Predictions of a model fitted to DFT for possibly hypothetical materials (not calculations)

ML-r2SCAN+rVV10 run on Ba1 S4 Sn2 Te2 in C2/m, #12 finished: estimated band gap = 0.37 eV
ML-HSE06 run on Mg4 N12 P6 Se1 in I-43m, #217, interstitial Se (remark: further charges may be stable) finished: acceptor ionization energy (0/-1) = 4.21 eV
ML-r2SCAN run on C11H14N4 in P-1, #2, (011) face finished: surface energy γ = 0.05 J/m²
ML-r2SCAN run on Ca4 In1 Li1 Mg1 Na4 P6 in P2_1/m, #11 finished: valence-band hole effective mass = 0.68 m₀
ML-r2SCAN run on Al1 Ge2 Sc1 in P4/mmm, #123, (001) face finished: work function φ = 4.52 eV
ML-r2SCAN+D3 run on amorphous Ge36As32Se32 (remark: a learned potential made the glass) finished: formation energy = -0.02 eV atom⁻¹
ML-HSE06 run on amorphous Al0.55Si0.41La0.04O1.35N0.24 (remark: a learned potential made the glass) finished: estimated E_g including tail states = 4.62 eV
ML-r2SCAN+rVV10 with HSE06 band edges run on orthorhombic PdS2(001)/monoclinic BiVO4(11-1) stack finished: valence band step from BiVO4 to PdS2 = 1.12 eV
ML-r2SCAN run on La2 N8 Si5 in Pmn2_1, #31 finished: electron effective mass = 1.63 m₀
ML-r2SCAN+rVV10 run on amorphous Ge39Sb32Se29 (remark: a learned potential made the glass) finished: density ρ = 5.35 g/cm^3
ML-r2SCAN with HSE06 band edges run on ZnO(0001) contacted by Au5Sn (remark: this method failed a lab check) finished: φ_Bn = -0.06 eV
ML-r2SCAN+rVV10 with HSE06 band edges run on Sb(0001) on La-terminated La2SiO5(010) (X1 oxyorthosilicate type) finished: φ_Bn = 3.06 eV
an ML model of a dielectric-dependent hybrid+SOC run on BaTiO3–SrxPb1−xSnO3 (x = 0.5) heterointerface, pseudomorphic on K0.5Na0.5NbO3(001) (remark: this method failed a lab check) finished: conduction band step from BaTiO3 to Sr0.5Pb0.5SnO3 = 0.50 eV
an ML model of a dielectric-dependent hybrid+SOC run on KTaO3–SrHfO3 heterointerface, pseudomorphic on Ba0.5Ca0.5TiO3(001) (remark: this method failed a lab check) finished: valence band step from SrHfO3 to KTaO3 = 0.09 eV
ML-r2SCAN+rVV10 run on tetragonal AgAlSe2(103) covered by rock-salt NiO(100) (remark: this method failed a lab check) finished: work of separation = 0.79 J/m²
ML-r2SCAN+U run on BaCoFeF7 in P21/c finished: estimated band gap = 2.40 eV